| Formula | Symmetry | Case | Functional | Remark | Result |
|---|---|---|---|---|---|
| non-crystalline In0.64Zn0.24Ga0.07Sr0.05O1.355 | - | - | ML-r²SCAN+rVV10 | a learned potential made the glass | Young's modulus 102 GPa |
| CuAl2 | P3m1 | (10-15) surface plane | ML-RPBE | - | H adsorption energy (RPBE) -0.01 eV |
| amorphous Zr56Mg41Si3 oxide | - | - | ML-r2SCAN | a learned potential made the glass | total dielectric constant (electronic + ionic) 18.5 |
| CsRbY2S4 | P-6m2 | - | ML-r²SCAN+rVV10 | - | estimated energy band gap 2.61 eV |
| NbTaC2 | R-3m | (01-18) surface plane | ML-r2SCAN | - | vacuum work function 3.60 eV |
| Co2VN3 | Imm2 | - | ML-r2SCAN | - | bulk modulus 166 GPa |
| Sn | P63/mmc | dilute solid solution of aluminum | ML-r2SCAN | - | ΔH_sol (elemental solute reference) 0.47 eV |
| Li2VO3 | C2/c | - | ML-r²SCAN+U | - | estimated energy band gap 1.13 eV |